# Values estimated by a neural network

* KCa12C4O18(SO4)2F [R-3m], at 300 K: ML-r2SCAN median heat-carrier speed 3.07 km s⁻¹
* CeTiVGe2O7 [C2/c], at 300 K: ML-r2SCAN median heat-carrier speed 2.73 km s⁻¹